Approximate values: calculated results with some random noise added.

With approximate r²SCAN, the association energy (> 0 is attractive) for Ag_Si⁻ + Hᵢ⁺ ⇌ (Ag_Si-Hᵢ)⁰ for Ag on Si's site next to interstitial H in diamond cubic Si (Fd-3m) is about 1.57 eV.
The approximate PBE0 result for the E(5+/3+) - E_VBM of S on O's site next to Y on Hf's site in monoclinic HfO2 (P21/c) (remark: the host may rearrange around S_O–Y_Hf(+5); S_O–Y_Hf(+5) may not be converged; a level of S_O–Y_Hf may be missing) is about 1.89 eV.
Applied to the N_S-Va_W associate in tungstenite (WS₂) (P6₃/mmc, no. 194), approximate HSE06 gives the association energy (> 0 is attractive) for neutral defects as about 0.0 eV.
For the association energy (> 0 is attractive) for Nᵢ⁺ + Nᵢ⁺ ⇌ (Nᵢ-Nᵢ)²⁺ for interstitial N next to interstitial N in monoclinic HfO2 (P21/c) (remark: N_i can rearrange into a lower defect), the approximate r²SCAN value is 2.27 eV.
Entry for diffusion of the In_Zn-Va_Zn complex in zinc-blende ZnS (F4̄3m, no. 216, singly negative): approximate HSE06 max. ETS over solute jumps = 0.85 eV.
Applied to Al in Pd at 800 K, approximate r²SCAN gives the segregation energy at the most favorable site as about -0.4 eV.
Within the approximate r2SCAN+rVV10 with HSE06 band edges approximation, the ΔEc (K₂Te relative to Ba₂ZrS₄) for the K₂Te(111)/Ba₂ZrS₄(001) heterojunction takes the value 1.8 eV.
The short answer is that the approximate HSE06 E(+/0) - E_VBM for the C_N-Va_N associate in BN (F4̄3m, no. 216) (remark: C_N–v_N can rearrange into a lower defect) is 1.72 eV.
In this work, the Em along [0 0 1] for diffusion of interstitial Br in β-Si₃N₄ (P6₃/m, no. 176, singly positive) at the approximate r²SCAN level is about 0.7 eV.
